Estimates from a network trained on simulations for materials that may not exist (not first-principles results).

ML-HSE06 on a learned potential's paths run on trigonal rubidium strontium cadmium fluoride (Rb3SrCd2F9) (P-3m1), migration of the Rb vacancy, ion charge: 1, path: the easiest finished: migration barrier = 0.9 eV